Properties predicted by machine learning for possibly hypothetical materials (not calculations).

With ML-HSE06 with spin–orbit coupling, we obtain for GaSb/Hg0.625Mg0.375Se0.75Te0.25 on InAs(001) (remark: this method failed a lab check) an electron barrier from the first layer into the second of -0.8 eV.
With ML-r2SCAN+rVV10, we obtain for Sr2SnS4 (100) deposited on TiS2 (0001) (remark: this method failed a lab check) a work of separation of 0.3 J/m².
Calculations on GaGeAlS [No. 156] with ML-r2SCAN and r2SCAN+rVV10 yield an electronic permittivity of 9.
Calculations on the (100) surface of La5AgGa2 [I4/mcm] with ML-DFT (r2SCAN) yield a work function of 2.8 eV.